a-Ge8Sb25Se67 was studied in ML-r2SCAN+rVV10 (remark: a learned potential made the glass), where its gravimetric density equals 4.9 g/cm³.
a-Ge17Te69S14 was studied in ML-r2SCAN+rVV10 (remark: a learned potential made the glass), where its gravimetric density equals 5.1 g/cm³.
a-(Bi2O3)0.491(Al2O3)0.361(ZrO2)0.148 was studied in ML-r2SCAN+rVV10 (remark: a learned potential made the glass), where its gravimetric density equals 6.7 g/cm³.
Within ML-r2SCAN+rVV10, a-Si14Sb20P7Te59 (remark: a learned potential made the glass) is found to have a gravimetric density of 5.1 g/cm³.
Within ML-r2SCAN meta-GGA, Co68Fe17Nb15 metallic glass (remark: a learned potential made the glass) is found to have a gravimetric density of 8.7 g/cm³.
amorphous Ca56C25Si19 oxide was studied in ML-r2SCAN+rVV10 (remark: a learned potential made the glass), where its gravimetric density equals 3.0 g/cm³.
Within ML-r2SCAN meta-GGA, amorphous W61Mg39 (remark: a learned potential made the glass) is found to have a gravimetric density of 11.1 g/cm³.
Within ML-r2SCAN+rVV10, a-(ZrO2)0.864(Y2O3)0.057(Ga2O3)0.057(Al2O3)0.023 (remark: a learned potential made the glass) is found to have a gravimetric density of 5.4 g/cm³.
Within ML-r2SCAN+rVV10, amorphous Ni56Si27Ta17 oxide (remark: a learned potential made the glass) is found to have a gravimetric density of 5.1 g/cm³.
Within ML-r2SCAN meta-GGA, Ni46Ti38Cu16 metallic glass (remark: a learned potential made the glass) is found to have a gravimetric density of 7.1 g/cm³.
a-WO1.2N1.2 was studied in ML-r2SCAN+rVV10 (remark: a learned potential made the glass), where its gravimetric density equals 8.3 g/cm³.
a-Sb3Se63S34 was studied in ML-r2SCAN+rVV10 (remark: a learned potential made the glass), where its gravimetric density equals 3.6 g/cm³.
a-(Ta2O5)0.512(Al2O3)0.14(SiO2)0.264(TiO2)0.083 was studied in ML-r2SCAN+rVV10 (remark: a learned potential made the glass), where its gravimetric density equals 6.0 g/cm³.
Within ML-r2SCAN+rVV10, a-Si0.68Mg0.32O1.328N0.234 (remark: a learned potential made the glass) is found to have a gravimetric density of 2.7 g/cm³.
a-(SiO2)0.639(B2O3)0.252(Al2O3)0.109 was studied in ML-r2SCAN+rVV10 (remark: a learned potential made the glass), where its gravimetric density equals 2.1 g/cm³.
Within ML-r2SCAN meta-GGA, Co45Ni35Al20 metallic glass (remark: a learned potential made the glass) is found to have a gravimetric density of 7.7 g/cm³.
Within ML-r2SCAN+rVV10, amorphous Si56La28P16 oxide (remark: a learned potential made the glass) is found to have a gravimetric density of 3.6 g/cm³.
a-Si0.81Al0.19O0.603N0.868 was studied in ML-r2SCAN+rVV10 (remark: a learned potential made the glass), where its gravimetric density equals 2.9 g/cm³.
Al81Hf9Co6Si4 metallic glass was studied in ML-r2SCAN meta-GGA (remark: a learned potential made the glass), where its gravimetric density equals 4.6 g/cm³.
amorphous Ge15Te55Sb30 was studied in ML-r2SCAN+rVV10 (remark: a learned potential made the glass), where its gravimetric density equals 5.7 g/cm³.
Ni80B16P4 metallic glass was studied in ML-r2SCAN meta-GGA (remark: a learned potential made the glass), where its gravimetric density equals 8.4 g/cm³.
amorphous Pb55Ga45 oxynitride with 14% N was studied in ML-r2SCAN+rVV10 (remark: a learned potential made the glass), where its gravimetric density equals 7.0 g/cm³.
amorphous Co71Sb23W6 oxide was studied in ML-r2SCAN+rVV10 (remark: a learned potential made the glass), where its gravimetric density equals 5.8 g/cm³.
Within ML-r2SCAN+rVV10, amorphous Nb97Ti3 oxide (remark: a learned potential made the glass) is found to have a gravimetric density of 4.1 g/cm³.